{"formula": "B9I9NO4", "sg": "No. 2", "xc": "ML-r2SCAN+rVV10", "predicted band gap [eV]": 2.0}